Estimates from a network trained on simulations for real and hypothetical materials (not calculations):

[ML-r²SCAN] Cu6Ge5 (C2/c): rms Fermi velocity = 7.82 ×10⁵ m/s